Machine-learning estimates for possibly hypothetical materials (not simulated directly).

ML-r2SCAN meta-GGA run on ZnCl2·3H2O (space group P-1, triclinic), at 300 K finished: κ_lat without phonon-isotope scattering = 1.52 W/mK
ML-r2SCAN meta-GGA run on BeSiSbP (space group Cc) finished: incompressibility = 78 GPa